| Compound | Symmetry | Method | Average sound velocity [km s⁻¹] |
|---|---|---|---|
| LaIrSb₂ | Cmmm | ML-r2SCAN | 2.42 |